Neural-network predictions for possibly hypothetical materials:

[ML-HSE06] AgZnInTe3 in Cm, Sr on Ag's site (remark: further charges may be stable): E(0/+) - E_VBM = 1.0 eV
[ML-RPBE] CaNiAs in I41md, (110) surface: RPBE adsorption energy of Cl = -1.9 eV
[ML-HSE06+SOC] In0.875Ga0.125As/AlSb on InP(001) (remark: this method failed a lab check): Ec(AlSb) - Ec(In₀.₈₇₅Ga₀.₁₂₅As) = 1.0 eV
[ML-r2SCAN] La₆ZnCBrN in P2/m, No. 10: Drude plasma frequency = 2.0 eV
[ML-HSE06] ZnTeO4 in Cmcm: ε∞ = 3.7
[ML-r2SCAN+rVV10 with HSE06 band edges] PdGeO4 in C2/m, Ho on Pd's site (remark: further charges may be stable; 4f levels left out): E(-/0) - E_VBM = 1.3 eV
[ML-r2SCAN+rVV10 with HSE06 band edges] LaSi₃As₅ in P1, No. 1, As_La center (remark: further charges may be stable): E(0/+) - E_VBM = 0.2 eV
[ML-r2SCAN+rVV10] 1L arsenene on a Ru (0001) electrode: work per unit area to rigidly separate the interface = 2.0 J/m^2
[ML-HSEsol] Ge₂TeBr₂ in P3̄m1, No. 164: ε∞ = 10
[ML-r2SCAN+rVV10] Rb₂Y₂Pu₂TiTe₃S₆ in Imm2, No. 44: hole eff. mass = 2.5 m₀
[ML-HSE06] K6Sr2LaPuFe3O15 in P1: predicted energy gap = 2.0 eV
[ML-PBEsol] YMo₂N₃ (yttrium molybdenum nitride) in P3̄1m, No. 162: B0 = 278 GPa
[ML-r2SCAN] Ag2PdIrF8 in P-1 (remark: without LO-TO splitting): highest-frequency Γ mode without LO–TO splitting = 577 cm-1
[ML-HSE06] K₂BaTiS₅ (potassium barium titanium sulfide) in P2₁, No. 4: predicted energy gap = 2.0 eV
[ML-r2SCAN+rVV10 with HSE06 band edges] Fm-3m Al(100) on R-3m GeSb2Te4(0001) (remark: this method failed a lab check): Schottky barrier to the conduction band = -0.1 eV
[ML-r2SCAN with HSE06's shift] a-Al₀.₅₉Si₀.₃₄Ba₀.₀₇O₀.₇₁₈N₀.₆₁₁ (remark: a learned potential made the glass; this method failed a lab check): predicted Tauc optical gap = 4.7 eV